Calculated results with some random noise added

We ran approximate HSE06 on substitutional arsenic on the nitrogen sublattice paired with a carbon atom occupying a gallium site in wurtzite GaN (P63mc) (remark: As_N–C_Ga(+1) can rearrange into a lower defect; As_N–C_Ga can rearrange into a lower defect) and found that its binding energy (positive if they attract) (Fermi level at the conduction band's bottom) is 1.68 eV. When a complex of Sn at a Si site and a K_i interstitial in α-quartz SiO2 (P3221) is calculated with approximate HSE06 (remark: the host may rearrange around Sn_Si–K_i(0)), the binding energy in the neutral charge state is 3.35 eV. When a complex of lutetium substituting for hafnium and a Mg_Hf substitution in monoclinic HfO2 is calculated with approximate HSE06 (remark: the host may rearrange around Lu_Hf–Mg_Hf(0)), the binding energy with pair and constituents neutral is 0.19 eV. We ran approximate HSE06 on C substituting for Al next to Zr on the Al site in α-Al2O3 (R-3c) (remark: C_Al–Zr_Al(-2) has rearranged away from the named sites; the host may rearrange around C_Al–Zr_Al(-2); the host may rearrange around C_Al(-3)) and found that its energy lowering upon pairing, C_Al(-3) + Zr_Al(+1) → C_Al–Zr_Al(-2) is 2.34 eV. When the Ga-on-Si substitution with C at an interstitial site as its nearest neighbour in 4H-SiC (P63mc) is calculated with approximate HSE06, the binding energy with the Fermi level at mid-gap is 0.99 eV.